Estimated by a model fitted to DFT

Task: estimate the ML-estimated HSE06 result for Ca at a Ga site next to a W_Ga substitution in β-Ga2O3 (remark: shallow levels aren't counted).
Answer: (0/-1) level measured from the valence band maximum 3.97 eV

Task: estimate the surrogate HSE06 result for a complex of beryllium at an indium site and zirconium substituting for indium in zinc-blende InP.
Answer: binding energy when E_F lies at mid-gap 0.28 eV

Q: What does surrogate HSE06 give for a complex of Ga substituting for Al and a P atom occupying an Al site in α-Al2O3?
A: The binding energy of the complex formed via Ga_Al(0) + P_Al(+2) → Ga_Al–P_Al(+2) is 0.07 eV.

Q: What does ML-estimated HSE06 give for an interstitial Cr atom and substitutional C on the Sc site side by side in bixbyite Sc2O3 (remark: shallow levels aren't counted)?
A: The +2/+1 level relative to the VBM is 3.25 eV.

Q: What does ML-estimated HSE06 give for an interstitial H atom as a nearest neighbour of one Se atom in place of a host N atom in Si2N2O (Cmc21)?
A: The binding energy with the Fermi level at the conduction band's bottom is -0.39 eV.

Q: What does estimated HSE06 give for the F_O-Mn_i complex in c-In2O3 (remark: shallow levels aren't counted)?
A: The +2/+1 thermodynamic level below the CBM is 0.5 eV.

Task: estimate the ML-estimated HSE06 result for a complex of iodine replacing an oxygen atom and indium substituting for hafnium in monoclinic HfO2.
Answer: fixed-charge binding energy for I_O(+1) + In_Hf(-1) → I_O–In_Hf(0) 0.94 eV

Task: estimate the ML-predicted HSE06 result for the B-on-In substitution immediately neighbouring a single H interstitial in CuAu-type InGaAs2 (an ordered alloy).
Answer: binding energy at E_F = the conduction band's bottom 0.58 eV

Task: estimate the estimated r²SCAN result for interstitial vanadium diffusion in rutile germanium oxide (neutral charge state).
Answer: migration barrier 0.86 eV

Task: estimate the ML-estimated HSE06 result for Be on C's site next to Ga on C's site in diamond.
Answer: binding energy (positive if they attract) (between neutral defects) 4.57 eV

Q: What does estimated HSE06 give for a complex of an extra C atom between lattice sites and a vacancy left by a missing Ti atom at nearest-neighbour separation in tetragonal SrTiO3 (remark: shallow levels aren't counted)?
A: The thermodynamic charge transition level (+2/0) from the valence band is 0.94 eV.

Task: estimate the ML-predicted HSE06 result for a Cd_Hf substitution paired with scandium substituting for hafnium in Hf0.5Zr0.5O2 in hafnia's polar orthorhombic form, with Hf and Zr in alternate (001) planes (remark: shallow levels aren't counted).
Answer: transition level below conduction band (+1/0) 5.02 eV